- tetragonal barium tungstate (101)/orthorhombic LiC(011) junction: ML-r²SCAN+rVV10 with HSE06 band edges valence offset (film less substrate) -1.31 eV
- trigonal magnesium iodide (0001)/orthorhombic Bi2MoO6(100) junction, fit 2: ML-r²SCAN+rVV10 with HSE06 band edges valence offset (film less substrate) 0.89 eV